Neural-network predictions for real and hypothetical materials

When interstitial H in BAs (space group F-43m) is calculated with an ML model of the study of a defect (r2SCAN, against HSE06's band edges) (remark: further charges may be stable), the defect formation energy for a midgap Fermi level, minimized over the allowed atomic chemical potentials is 3.07 eV.